These calculated values have been blurred a little, so none is exact

Formula & Symmetry & Case & Method & Remark & Migration energy barrier along the [0 0 1] direction [eV] \\
\hline
GeO2 & P3121 & Ta_i diffusion, α-quartz, q=+2, unpaired electrons: 1 & approximate hybrid DFT (HSE06) & In r2SCAN a form with the displaced host atom further from the guest, or the host further rearranged, lies up to 0.3 eV below the lowest compact form & 0.55 \\